Within ML-r²SCAN, Sr2Mg28GaAlO32 (Cmmm) is found to have an electronic permittivity by r2SCAN of 3.3.
Within ML-r2SCAN+rVV10, the (001) surface of Al2Si4S11 (P-1) is found to have an ionization energy of 6.3 eV.
Within ML-r²SCAN, the TlBa2NbO6(211) surface (No. 225) is found to have a surface energy of 1.1 J/m².
Within ML-r2SCAN with HSE06 band edges, a NbCrN/AlSb(001) Schottky junction (remark: this method failed a lab check) is found to have an electron barrier of 1.0 eV.
Within an ML model of a dielectric-dependent hybrid with spin–orbit coupling, β-Al0.75In0.25GaO3/β-Al1.5Ga0.5O3 on β-Al0.75Ga1.25O3(010) (remark: this method failed a lab check) is found to have a hole barrier from the first layer into the second of 0.2 eV.
Within ML-r2SCAN+rVV10 with HSE06 band edges, hexagonal ZrNi3(10-10) on top of rhombohedral Te4O9(0001) (remark: this method failed a lab check) is found to have an electron barrier of 0.5 eV.
the RbAgTe(201) surface (No. 198) was studied in ML-r²SCAN, where its ionization energy equals 3.9 eV.
A Be-on-B substitution in Ba2B10O17 (No. 2) was studied in ML-r2SCAN with HSE06 band edges (remark: further charges may be stable), where its transition level above valence band (0/-1) equals 1.8 eV.
Within ML-r2SCAN with HSE06 band edges, a missing Cd atom in K2Na2CdP2 (No. 166) (under the most favorable growth conditions for the defect) (remark: further charges may be stable) is found to have a formation energy with Fermi level in mid gap of 1.1 eV.
Se50Ge24Te20Si6 glass was studied in ML-r2SCAN+rVV10 (remark: a learned potential made the glass), where its formation energy equals -0.2 eV/atom.
Within ML-r2SCAN+rVV10 with HSE06 band edges, the V(110)/Sb2Te3 monolayer contact (remark: this method failed a lab check) is found to have an electron barrier of -0.2 eV.
C8H8MgN4S2 (No. 26) was studied in ML-r2SCAN+rVV10, where its electron effective mass equals 4 electron masses.